Machine-learning estimates, not calculations

{"compound": "monoclinic HfO2", "space_group": "P2_1/c, no. 14", "system": "H interstitial defect complexed with a vanadium interstitial defect", "method": "ML-hybrid DFT (HSE06)", "remark": "shallow levels aren't counted", "ε(3+/2+) − E_v [eV]": 2.89}
{"compound": "4H-SiC", "space_group": "P63mc", "system": "Mg on Si's site next to interstitial Cu", "method": "ML-estimated hybrid DFT (HSE06)", "remark": "shallow levels aren't counted", "ε(0/−) − E_v [eV]": 0.77}
{"compound": "tetragonal SrTiO3", "system": "Zn–Cu complex (Zn(Sr)–Cu(i))", "method": "ML-predicted hybrid DFT (HSE06)", "remark": "shallow levels aren't counted", "ε(4+/3+) − E_v [eV]": 0.4}
{"compound": "cubic Sc2O3", "space_group": "Ia-3", "system": "Ge on Sc's site next to Li on Sc's site", "method": "estimated hybrid DFT (HSE06)", "remark": "shallow levels aren't counted", "ε(−/3−) − E_v [eV]": 4.44}
{"compound": "MgO", "system": "Be–Mg complex (BeMg–MgO)", "method": "ML-hybrid DFT (HSE06)", "remark": "shallow levels aren't counted", "ε(2+/0) − E_v [eV]": 3.99}
{"compound": "rutile SnO2", "space_group": "P42/mnm", "system": "Zn on Sn's site next to interstitial Li", "method": "estimated hybrid DFT (HSE06)", "remark": "shallow levels aren't counted", "ε(0/−) − E_v [eV]": 0.82}
{"compound": "Si", "system": "Cr–Cr complex (Cr(i)–Cr(i))", "method": "ML-hybrid DFT (HSE06)", "remark": "shallow levels aren't counted", "ε(+/0) − E_v [eV]": 0.99}
{"compound": "wurtzite ZnO", "space_group": "P63mc", "system": "Ag on Zn's site next to La on Zn's site", "method": "ML-hybrid DFT (HSE06)", "remark": "shallow levels aren't counted", "ε(+/0) − E_v [eV]": 0.76}
{"compound": "β-Si3N4", "space_group": "P63/m", "system": "Ag on Si's site next to C on N's site", "method": "ML-predicted hybrid DFT (HSE06)", "remark": "shallow levels aren't counted", "ε(2+/+) − E_v [eV]": 0.34}
{"compound": "sinoite (Si2N2O)", "system": "Cl–W complex (ClO–WSi)", "method": "ML-predicted hybrid DFT (HSE06)", "remark": "shallow levels aren't counted", "ε(+/0) − E_v [eV]": 4.22}
{"compound": "GaN", "system": "Be–Ga complex (Be(i)–Ga(i))", "method": "surrogate hybrid DFT (HSE06)", "remark": "shallow levels aren't counted", "ε(2+/+) − E_v [eV]": 2.59}
{"compound": "HfSiO4", "space_group": "I4_1/amd, no. 141", "system": "La–Sb complex (LaSi–SbHf)", "method": "estimated hybrid DFT (HSE06)", "remark": "shallow levels aren't counted", "ε(2+/+) − E_v [eV]": 0.64}
{"compound": "bixbyite Y2O3", "system": "C–Cu complex (C(O)–Cu(i))", "method": "ML-estimated hybrid DFT (HSE06)", "remark": "shallow levels aren't counted", "ε(0/−) − E_v [eV]": 3.39}
{"compound": "α-Al2O3", "space_group": "R-3c", "system": "Fe on Al's site next to N on O's site", "method": "ML-predicted hybrid DFT (HSE06)", "remark": "shallow levels aren't counted", "ε(2+/+) − E_v [eV]": 1.15}
{"compound": "zinc-blende AlAs", "space_group": "F-43m", "system": "Ge on Al's site next to Li on Al's site", "method": "estimated hybrid DFT (HSE06)", "remark": "shallow levels aren't counted", "ε(0/−) − E_v [eV]": 0.43}
{"compound": "InGaZnO4", "space_group": "P2/m, no. 10", "system": "Fe–Ge complex (FeZn–GeIn), alloy with ordered site occupancy", "method": "ML-predicted hybrid DFT (HSE06)", "remark": "shallow levels aren't counted", "ε(2+/+) − E_v [eV]": 1.84}
{"compound": "InP", "system": "P–Te complex (PIn–TeP)", "method": "surrogate hybrid DFT (HSE06)", "remark": "shallow levels aren't counted", "ε(3+/+) − E_v [eV]": 0.25}
{"compound": "GaP", "system": "Se–Cr complex (Se(P)–Cr(i))", "method": "ML-predicted hybrid DFT (HSE06)", "remark": "shallow levels aren't counted", "ε(+/0) − E_v [eV]": 1.87}
{"compound": "wurtzite BeO", "system": "Ca–H complex (Ca(Be)–H(i))", "method": "estimated hybrid DFT (HSE06)", "remark": "shallow levels aren't counted", "ε(+/−) − E_v [eV]": 5.51}
{"compound": "monoclinic ZrO2", "system": "Hf–W complex (HfZr–WZr)", "method": "ML-predicted hybrid DFT (HSE06)", "remark": "shallow levels aren't counted", "ε(0/−) − E_v [eV]": 4.83}
{"compound": "zircon (ZrSiO4)", "system": "Ag-on-Zr substitution complexed with a vanadium interstitial defect", "method": "estimated hybrid DFT (HSE06)", "remark": "shallow levels aren't counted", "ε(0/−) − E_v [eV]": 2.91}
{"compound": "2H-WSe2", "space_group": "P63/mmc", "system": "Ti on W's site next to interstitial O", "method": "ML-predicted hybrid DFT (HSE06)", "remark": "shallow levels aren't counted", "ε(−/2−) − E_v [eV]": 0.79}
{"compound": "AlN", "system": "Lu–Sc complex (LuAl–ScAl)", "method": "ML-hybrid DFT (HSE06)", "remark": "shallow levels aren't counted", "ε(+/0) − E_v [eV]": 0.09}
{"compound": "cubic BAs", "space_group": "F-43m, no. 216", "system": "K–S complex (KB–SAs)", "method": "ML-hybrid DFT (HSE06)", "remark": "shallow levels aren't counted", "ε(+/0) − E_v [eV]": 0.45}